Learned estimates of DFT results (not simulated directly)

[ML-r2SCAN+rVV10] ZrS (001)/WB2 (0001), fit 2 (remark: this method failed a lab check): work of separation = 2.59 J/m²
[ML-r2SCAN+rVV10] P4/mmm NbIr(101) on Fm-3m CaF2(110) (remark: this method failed a lab check): work of separation = 1.01 J/m²
[ML-r2SCAN+rVV10] hexagonal ZnS (10-10) [4H polytype]/MgF2 (110) (remark: this method failed a lab check): work of separation = 0.44 J/m²
[ML-r2SCAN+rVV10] rhombohedral CuAlO2 (01-12)/Cs2HgO2 (101) (remark: this method failed a lab check): work of separation = 0.40 J/m²
[ML-r2SCAN+rVV10] F-43m ScPdSb(110) on Cmce Bi2TeO6(110) (remark: this method failed a lab check): work of separation = 2.44 J/m²
[ML-r2SCAN+rVV10] ScAl3 (110)/Cu3NbS4 (110) (remark: this method failed a lab check): work of separation = 1.59 J/m²
[ML-r2SCAN+rVV10] Rh (111)/SrS (100) (remark: this method failed a lab check): work of separation = 1.32 J/m²
[ML-r2SCAN+rVV10] RbBr (100)/AlSb (110) (remark: this method failed a lab check): work of separation = 0.20 J/m²
[ML-r2SCAN+rVV10] Al (100)/InGaO3 (0001) (remark: this method failed a lab check): work of separation = 1.95 J/m²
[ML-r2SCAN+rVV10] F-43m ZnSe(110) on P21/m In6S7(001) (remark: this method failed a lab check): work of separation = 0.45 J/m²
[ML-r2SCAN+rVV10] KNdS2 (10-14)/YNiSb (110), fit 2 (remark: this method failed a lab check): work of separation = 0.89 J/m²
[ML-r2SCAN+rVV10] Pm-3m HfIr3(100) on I-42d AgAlTe2(110) (remark: this method failed a lab check): work of separation = 2.73 J/m²